compound; symmetry; case; method; result
Sn5As4S; P-1, no. 2; (001) surface; ML-RPBE; γ_surf 0.11 J/m²
In in Ag at 600 K; -; -; ML-r²SCAN; intergranular segregation free energy -0.12 eV